SiSrTiOx glass (Si:Sr:Ti = 47:46:7) | ML-DFT-r2SCAN (remark: a learned potential made the glass) | formation energy: -3.17 eV/atom
Ga–Ge–Te–S glass (4 at.% Ga, 9 at.% Ge, 77 at.% Te and 10 at.% S) | ML-r2SCAN+D3 (remark: a learned potential made the glass) | formation energy: 0.02 eV/atom
amorphous Si96Al4 oxynitride with 10% N | ML-DFT-r2SCAN (remark: a learned potential made the glass) | formation energy: -2.68 eV/atom
Si–As–Te glass (20 at.% Si, 53 at.% As and 27 at.% Te) | ML-r2SCAN+D3 (remark: a learned potential made the glass) | formation energy: 0.06 eV/atom
amorphous As29Si14Se49Te8 | ML-r2SCAN+D3 (remark: a learned potential made the glass) | formation energy: -0.14 eV/atom
Si-Sc-Y-O-N glass (cation ratio Si:Sc:Y = 68:21:11, N/(N+O) = 0.31) | ML-DFT-r2SCAN (remark: a learned potential made the glass) | formation energy: -2.53 eV/atom
amorphous Si59Ta41 oxynitride with 31% N | ML-DFT-r2SCAN (remark: a learned potential made the glass) | formation energy: -2.24 eV/atom
Ge-Mg-Y-O-N glass (cation ratio Ge:Mg:Y = 50:35:15, N/(N+O) = 0.36) | ML-DFT-r2SCAN (remark: a learned potential made the glass) | formation energy: -1.99 eV/atom
amorphous Ti90Si10 oxynitride with 13% N | ML-DFT-r2SCAN (remark: a learned potential made the glass) | formation energy: -2.51 eV/atom
Mg-Si-La-O-N glass (cation ratio Mg:Si:La = 49:35:16, N/(N+O) = 0.22) | ML-DFT-r2SCAN (remark: a learned potential made the glass) | formation energy: -2.62 eV/atom
SiYZrOx glass (Si:Y:Zr = 68:19:13) | ML-DFT-r2SCAN (remark: a learned potential made the glass) | formation energy: -3.14 eV/atom
Ge–Se glass (11 at.% Ge and 89 at.% Se) | ML-r2SCAN+D3 (remark: a learned potential made the glass) | formation energy: 0.00 eV/atom